V2C on Si(111), with segregated Al
functional: ML-r2SCAN with HSE06 band edges
remark: this method failed a lab check
electron barrier height: 0.49 eV

interface between LaCu$_2$ and 6H-SiC(0001)
functional: ML-r2SCAN with HSE06 band edges
remark: this method failed a lab check
electron barrier height: 1.00 eV

Ni3Sn4 on AlN(000-1)
functional: ML-r2SCAN with HSE06 band edges
remark: this method failed a lab check
electron barrier height: 3.05 eV

LaPd5 on O-terminated diamond(111)
functional: ML-r2SCAN with HSE06 band edges
remark: this method failed a lab check
electron barrier height: 4.27 eV